germanium-silicon-tellurium-sulfur glass (60 at.% Ge, 6 at.% Si, 26 at.% Te and 8 at.% S) was studied in ML-r²SCAN (remark: a learned potential made the glass), where its zero-frequency dielectric constant equals 23.6. Within ML-r²SCAN, amorphous Co79Zn12Ca9 oxide (remark: a learned potential made the glass) is found to have a zero-frequency dielectric constant of 13.6.